Learned estimates of DFT results for known or invented materials.

P₄Si₃ (P4̄3m) | ML-r²SCANh (remark: without LO-TO splitting) | highest phonon wavenumber at q = 0 (without LO–TO splitting) 512 1/cm